Estimates for ideal, clean interfaces

hexagonal Hf<sub>2</sub>S (0001) on tetragonal Ni<sub>2</sub>B (101)
functional: ML-r2SCAN+rVV10
ideal work of separation: 4.88 J/m²

Cmcm ScGe(111) on Pm-3m ErMg(100)
functional: ML-r2SCAN+rVV10
ideal work of separation: 2.21 J/m²